Within ML-r2SCAN, quasi-harmonic to first order, TmIr4B4 (P42/n) is found to have a r²SCAN orientation-averaged coefficient of linear thermal expansion at 300 K of 6 ppm/K.
LuMg2GaO5 (P1) was studied in ML-r2SCAN meta-GGA, where its mean linear CTE at 300 K equals 8 ppm/K.
Co4Ca9 (I-43m) was studied in ML-r2SCAN, quasi-harmonic to first order, where its r²SCAN orientation-averaged coefficient of linear thermal expansion at 300 K equals 17 ppm/K.
Within ML-r2SCAN meta-GGA, ZrO(NO3)2 (P21/c) is found to have a mean linear CTE at 300 K of 21 ppm/K.
Within ML-r2SCAN meta-GGA, Al14Ir2SeO7 (P4mm) is found to have a mean linear CTE at 300 K of 7 ppm/K.
Within ML-r2SCAN meta-GGA, Y4Mn7P6 (Im-3m) is found to have a mean linear CTE at 300 K of 14 ppm/K.
ZrTi2Ni3N3 (P-1) was studied in ML-r2SCAN, quasi-harmonic to first order, where its r²SCAN orientation-averaged coefficient of linear thermal expansion at 300 K equals 8 ppm/K.
Hf2PbC MAX phase was studied in ML-r2SCAN, quasi-harmonic to first order, where its r²SCAN orientation-averaged coefficient of linear thermal expansion at 300 K equals 8 ppm/K.